All values below are estimates from a machine-learned model of what the named method would give, not calculations or measurements. Some random noise has been added.

For Sb(0001) bonded to W2C(111) (ζ-Fe2N structure) with 2.0 atoms of B per square nanometre in between (remark: not checked against measurements), the relaxed work of adhesion at the ML-estimated r2SCAN level of theory is 1.3 J/m².
For the interface between Cu(001) and FeSi-type CoSi(110) containing 9.2e14 atoms/cm² of Zr (remark: this method has passed no lab check, and failed one on pairs that react), we find the ML-estimated r2SCAN+rVV10 separation energy per unit area (after relaxation, impurity kept on the side that minimizes the energy) to be 3.5 J/m2.
ML-estimated r2SCAN+rVV10 predicts the impurity-modified work of separation for a layer of Ag(001) on a substrate of In2O3(0001) (corundum structure) with H at 0.30 monolayer coverage sandwiched between them (remark: this method failed a lab check: a work of adhesion's change between two substrates) to be 0.9 J/m2.
In the case of Cu(111) in contact with Y2O3(110) (bixbyite structure) across an interface containing an amount of Mg equivalent to 0.64 ML (remark: this method failed a lab check: a work of adhesion's change between two substrates), the interfacial work of separation from ML-estimated r2SCAN+rVV10 is 1.21 J/m2.
Note that the ML-estimated r2SCAN work of separation (relaxed, with the impurity staying on whichever surface gives the lower energy) for an overlayer of RuAl(110) on rock salt-type VC(110) with 2/3 ML of S at the buried interface (remark: not checked against measurements) is 1.3 J/m2.
ML-estimated r2SCAN+rVV10 predicts the relaxed interfacial work of separation for a layer of Ir(111) on a substrate of YF3(111) (β-YF3 structure) with a sheet density of 6.7e14 N atoms per cm² sandwiched between them (remark: this method failed a lab check: a work of adhesion's change between two substrates) to be 0.6 J/m2.
The ML-estimated r2SCAN functional places the work of adhesion (energy per area to part the interface into relaxed surfaces, leaving the impurity where the energy is lower) for Fe(110) bonded to Sc2O3(110) (bixbyite structure) with F at 2/3 monolayer coverage in between (remark: not checked against measurements) at 0.8 J/m².
For an overlayer of Cr(110) on CrB-type YSi(111) with 5.3 atoms of N per square nanometre at the buried interface (remark: this method has passed no lab check, and failed one on pairs that react), ML-estimated r2SCAN+rVV10 gives the relaxed work of separation as about 2.5 J/m2.
The short answer is that the ML-estimated r2SCAN interfacial work of separation (both surfaces relaxed, impurity retained by the one that binds it more strongly) for TiO2(100) (rutile structure) coated with TiN(001), with 9.9 Mn atoms per square nanometre at the boundary (remark: not checked against measurements) is 1.80 J/m2.
We consider the Ag(001)/rutile-type IrO2(101) interface with an amount of P equivalent to 0.67 ML (remark: this method has passed no lab check, and failed one on pairs that react), for which the ML-estimated r2SCAN+rVV10 separation energy per unit area (after relaxation, impurity kept on the side that minimizes the energy) is 1.5 J/m2.
For the relaxed separation work (lower of the values for leaving the impurity on the film or on the substrate) of sinoite-type Si2N2O(110) coated with Pd(111), with 7.9 Cr atoms per square nanometre at the boundary (remark: this method failed its lab check), ML-estimated r2SCAN+rVV10 yields 2.4 J/m².
The impurity-modified work of separation that ML-estimated r2SCAN assigns to bixbyite-type Sc2O3(110) coated with Rh(001), with 5.9e14 S atoms per square centimetre at the boundary (remark: not checked against measurements) is 0.1 J/m².
The entry for Ag(111)/Ni2B(112) (CuAl2 structure) with Cl at a coverage of 0.84 ML between film and substrate (remark: this method has passed no lab check, and failed one on pairs that react) records the ML-estimated r2SCAN+rVV10 relaxed adhesion energy (work per area to split the interface, minimized over which surface keeps the impurity) as 1.51 J/m².
Applied to V(110) bonded to HfC(110) (rock salt structure) with S at 1/2 monolayer coverage in between (remark: not checked against measurements), ML-estimated r2SCAN gives the relaxed separation work as 1.95 J/m².
For molybdenum disilicide-type WSi2(001) coated with Sn(100), with B at 3/4 monolayer coverage at the boundary (remark: this method has passed no lab check, and failed one on pairs that react), ML-estimated r2SCAN+rVV10 gives the interfacial work of separation (both surfaces relaxed, impurity retained by the one that binds it more strongly) as 1.4 J/m2.
Evaluating the work of separation (relaxed, with the impurity staying on whichever surface gives the lower energy) for Al3Sc(111) deposited over an amount of N equivalent to 0.85 ML on rhombohedral trifluoride-type AlF3(01-12) (remark: not checked against measurements) with ML-estimated r2SCAN gives 0.6 J/m2.
The ML-estimated r2SCAN+rVV10 data give the impurity-modified work of separation for the Re(0001)/MnP-type PdSi(011) interface with Al at 0.38 monolayer coverage (remark: this method has passed no lab check, and failed one on pairs that react) as 3.4 J/m².
For an interface holding 1.3e15 atoms/cm² of S between Bi(0001) and ruthenium diboride-type OsB2(110) (remark: not checked against measurements), the ML-estimated r2SCAN work of separation after relaxation is 0.3 J/m².
